ML estimates (not first-principles results):

CaLa$_{2}$O$_{4}$ (Cmcm, No. 63), La on the Ca site, in the growth regime where the defect forms most readily
functional: ML-r²SCAN with HSE06 band edges
remark: further charges may be stable
defect formation enthalpy with the Fermi energy at midgap: -1.90 eV

Na$_{6}$MgCd$_{3}$Sb$_{2}$O$_{12}$ (P2, No. 3)
functional: ML-DFT-r2SCAN
estimated band gap: 2.24 eV

amorphous In75Si16Hf9 oxide
functional: ML-DFT-r2SCAN
remark: a learned potential made the glass
static dielectric constant ε$_{0}$: 14.6

AlSiAsO$_{6}$ (P4$_{2}$nm, No. 102), H interstitial
functional: an ML model of the study of a defect (r²SCAN, against HSE06's band edges)
remark: further charges may be stable
formation energy of the defect with the Fermi level at mid-gap, under growth conditions that favour it: 1.38 eV

Sc$_{5}$Zn$_{4}$As (P4/mmm, No. 123)
functional: ML-DFT-r2SCAN
unscreened plasma frequency: 3.19 eV

VMoRh$_{4}$ (C2/m, No. 12)
functional: ML-DFT-r2SCAN
unscreened plasma frequency: 5.03 eV

K0.5Na0.5NbO3/LaYO3 on KTaO3(001)
functional: an ML model of a dielectric-dependent hybrid+SOC
remark: this method failed a lab check
band offset CBM(LaYO$_{3}$) − CBM(K$_{0.5}$Na$_{0.5}$NbO$_{3}$): 3.77 eV

Y$_{2}$CuO$_{4}$ (Cmce, No. 64)
functional: ML-r²SCAN and HSE06
ε(0): 15.2

Ba₀.₅Sr₀.₅Zr₀.₂₅Ti₀.₇₅O₃/BiGaO₃ interface on a (001) BiAl₀.₇₅Ga₀.₂₅O₃ substrate
functional: an ML model of a dielectric-dependent hybrid+SOC
remark: this method failed a lab check
band offset CBM(BiGaO$_{3}$) − CBM(Ba$_{0.5}$Sr$_{0.5}$Zr$_{0.25}$Ti$_{0.75}$O$_{3}$): 0.82 eV

AlAsP (P fraction 0.9375)–MgS heterointerface (substrate: GaAs(001))
functional: ML-HSE06+SOC
remark: this method failed a lab check
band offset VBM(AlAs$_{0.0625}$P$_{0.9375}$) − VBM(MgS): 1.90 eV

Rb$_{2}$PdS$_{2}$ (Ibam, No. 72)
functional: ML-r²SCAN+rVV10 and HSE06
high-frequency dielectric constant ε$_{∞}$: 4.60

ZnCdSe (Zn fraction 0.1875)–AlAs heterointerface (substrate: GaAs(110))
functional: ML-HSE06+SOC
remark: this method failed a lab check
band offset VBM(Zn$_{0.1875}$Cd$_{0.8125}$Se) − VBM(AlAs): -0.18 eV